Surrogate-model predictions for materials that may not exist (not first-principles results).

Q: What does ML-r2SCAN meta-GGA give for RhNaSr2O6 [C2]?
A: The estimated derivative of the smallest direct gap with respect to ln V is 0.22 eV.

Q: What does ML-r²SCAN+U give for FeAl2GeO6 [C2/c]?
A: The estimated derivative of the smallest direct gap with respect to ln V is -2.64 eV.

Task: estimate the ML-r2SCAN meta-GGA result for ZnVBe6B6PO21 [C2/c].
Answer: estimated derivative of the smallest direct gap with respect to ln V -0.69 eV

Q: What does ML-r2SCAN meta-GGA give for ReFrO4 [I41/amd]?
A: The estimated derivative of the smallest direct gap with respect to ln V is 0.46 eV.

Task: estimate the ML-r2SCAN meta-GGA result for FrMoO6As [Fddd].
Answer: estimated derivative of the smallest direct gap with respect to ln V -1.57 eV

Q: What does ML-r²SCAN+rVV10 give for SrMg3Al4Sb4Te4 [Pc]?
A: The estimated derivative of the smallest direct gap with respect to ln V is 1.02 eV.

Q: What does ML-r2SCAN meta-GGA give for CaCsN [P42/mmc]?
A: The estimated derivative of the smallest direct gap with respect to ln V is -2.42 eV.

Q: What does ML-r2SCAN meta-GGA give for cesium calcium orthophosphate (CsCaPO4) [Pnma]?
A: The estimated derivative of the smallest direct gap with respect to ln V is -6.23 eV.

Task: estimate the ML-r²SCAN+rVV10 result for ZrAg4Se4 [I-42m].
Answer: estimated derivative of the smallest direct gap with respect to ln V -1.53 eV

Task: estimate the ML-r²SCAN+U result for HgTiAlF6 [I-42m].
Answer: estimated derivative of the smallest direct gap with respect to ln V -0.20 eV

Q: What does ML-r2SCAN meta-GGA give for W7MoK8O28 [P-4c2]?
A: The estimated derivative of the smallest direct gap with respect to ln V is 0.14 eV.

Q: What does ML-r²SCAN+rVV10 give for Zr2MgSrN4 [P4/nmm]?
A: The estimated derivative of the smallest direct gap with respect to ln V is 1.45 eV.